Surrogate-model predictions

I41md NbAs(101) on I-42d AgGaTe2(103) by surrogate r²SCAN+rVV10 (remark: this method failed a lab check: work of separation) → interface separation energy 1.65 J m⁻²
P63/mmc Os(10-10) on P21/c Pb2O3(10-1) by surrogate r²SCAN+rVV10 (remark: this method failed a lab check: work of separation) → interface separation energy 3 J m⁻²